A fitted model's guesses for real and hypothetical materials (not simulated directly).

Formula & Symmetry & Method & Resistivity–mean free path product along the worst axis [×10⁻¹⁶ Ω m²] \\
\hline
Ca4La8Y9Pd3 & P-42m & ML-r²SCAN & 75 \\
tetragonal Ni$_{8}$Sn & No. 139 & ML-r²SCAN & 8.8 \\
monoclinic Nb$_{2}$W$_{5}$Tc$_{5}$ & No. 12 & ML-r²SCAN & 12.9 \\
orthorhombic V$_{12}$Fe$_{3}$Ti & No. 47 & ML-r²SCAN & 15.1 \\
Y2Ag12Ga5 & R-3m & ML-r²SCAN & 19.1 \\
trigonal Zr$_{2}$Ir$_{12}$Zn$_{7}$ & No. 147 & ML-r²SCAN & 29.0 \\
tetragonal Ca$_{2}$Sc$_{4}$Ga$_{9}$Sn$_{9}$ & No. 121 & ML-r²SCAN & 35.5 \\
rhombohedral Mn$_{2}$Au$_{3}$P & No. 166 & ML-r²SCAN & 27.1 \\
rhombohedral La$_{2}$CaNi$_{9}$ & No. 166 & ML-r²SCAN & 27.6 \\
tetragonal LaV$_{3}$Fe$_{2}$BP$_{2}$ & No. 107 & ML-r²SCAN & 53 \\
rhombohedral Ni$_{8}$C$_{3}$O & No. 166 & ML-r2SCAN+rVV10 & 17.8 \\
tetragonal Y$_{2}$In$_{2}$Bi$_{5}$ & No. 123 & ML-r2SCAN+rVV10 & 23.5 \\